Properties predicted by machine learning for materials that may not exist (not first-principles results):

ML-DFT-HSE06 run on SmS₂ (Immm, no. 71) (remark: 4f levels left out) finished: estimated band gap = 1.8 eV
an ML model of a dielectric-dependent hybrid with spin–orbit coupling run on β-Ga₁.₇₅Al₀.₂₅O₃–β-In₀.₅Al₀.₅GaO₃ heterointerface, pseudomorphic on β-Al₀.₅In₀.₂₅Ga₁.₂₅O₃(010) (remark: this method failed a lab check) finished: conduction band step from β-Al₀.₂₅Ga₁.₇₅O₃ to β-Al₀.₅In₀.₅GaO₃ = -0.3 eV